Approximate values from a learned model

ML-r2SCAN+rVV10 run on (100) HSbO3 surface in P21/c, no. 14 finished: E_vac − E_VBM = 8.40 eV